Surrogate-model predictions (not first-principles results).

We ran ML-r²SCAN+rVV10 on triclinic HgCd7Se8 (P1) and found that its isotope-pure κph at T = 300 K, averaged over directions (BTE, r2SCAN) is 1.49 W m⁻¹ K⁻¹.